monoclinic Y<sub>2</sub>Fe<sub>2</sub>Sn<sub>2</sub>C [C2/m, #12]; ML-r²SCAN; v<sub>t</sub>: 2.55 km s⁻¹